Estimates, from a fitted model

# ML-estimated static dielectric constant; ML-estimated Hill shear modulus [gigapascals]; ML-estimated fundamental band gap [eV]; ML-estimated enthalpy of formation from the elements [eV atom⁻¹]
TmCrS<sub>4</sub>: 13.5 34.7 1.27 -1.3
LaZnO3: 30.3 61 3.47 -2.7
Ca<sub>5</sub>Ta<sub>2</sub>Nb<sub>2</sub>O<sub>15</sub>: 34.0 76 4.01 -3.3
SmTiNbO<sub>6</sub>: 33.5 68 3.54 -3.4
Tb<sub>6</sub>Tc<sub>4</sub>S<sub>3</sub>O<sub>32</sub>: 9.7 29.6 2.67 -2.4
Hf<sub>3</sub>N<sub>6</sub>W: 31.6 102 1.85 -1.3
Sr<sub>2</sub>BiTaO<sub>6</sub>: 68 54 3.02 -2.8
Sr3TaHS2N2: 13.2 34.9 2.34 -1.5
Ba<sub>0.21</sub>Sr<sub>0.79</sub>TiO<sub>3</sub>: 521 97 3.33 -3.5
Dy<sub>6</sub>O<sub>10</sub>S<sub>3</sub>Te<sub>2</sub>: 14.1 42.0 2.55 -2.8
CaZn3Ge4O12: 15.5 73 4.42 -2.1
BaSr(SiO<sub>3</sub>)<sub>2</sub>: 10.1 41.5 6.53 -3.4
Ba<sub>3</sub>SmTa<sub>3</sub>O<sub>12</sub>: 31.2 66 4.24 -3.4
TaCuPd<sub>3</sub>RhO<sub>8</sub>: 13.4 51 1.30 -1.3
Ca<sub>3</sub>La<sub>6</sub>Ti<sub>3</sub>CO<sub>20</sub>: 31.1 63 3.60 -3.5
ZrCdO<sub>3</sub>: 19.8 62 4.31 -2.8
Mn<sub>2</sub>GaO<sub>4</sub> (Pnma, no. 62): 11.3 59 2.31 -2.1
YTaTi<sub>0.95</sub>Si<sub>0.05</sub>O<sub>6</sub>: 27.7 76 3.70 -3.4
RbNdPO<sub>4</sub>: 11.4 38.5 6.61 -3.2
Na<sub>2</sub>MnCoO<sub>6</sub>: 11.4 30.1 1.05 -1.5
Na3TbSi2O7: 8.0 40.4 5.73 -3.0
Zn<sub>0.3</sub>Co<sub>2.7</sub>O<sub>4</sub>: 11.2 80 1.66 -1.4
BaSi<sub>2</sub>(BTe<sub>4</sub>)<sub>2</sub>: 12.2 12.5 1.51 -0.37
Ca<sub>4</sub>ScB<sub>3</sub>O<sub>10</sub>: 10.7 48.8 6.10 -3.3
Na<sub>2</sub>Ce<sub>2</sub>Dy<sub>2</sub>O<sub>7</sub>: 18.8 53 3.28 -3.4
PbGe0.28Ti0.72O3: 140 40.1 3.80 -2.3
As<sub>2</sub>PtMn<sub>3</sub>PbO<sub>13</sub>: 12.0 38.9 1.72 -1.6
Ca<sub>3</sub>MgPtO<sub>6</sub>: 11.8 69 2.92 -2.6
Fe0.04Cr1.96SiO4: 8.3 65 3.17 -2.4
Ca<sub>5</sub>Sb<sub>2</sub>Nb<sub>1.92</sub>Ta<sub>0.08</sub>O<sub>15</sub>: 24.5 78 3.84 -2.9
LiMg0.94Zn0.06PO4: 7.2 60 8.09 -2.9
Ba3MgIrS6: 11.5 26.2 1.42 -1.7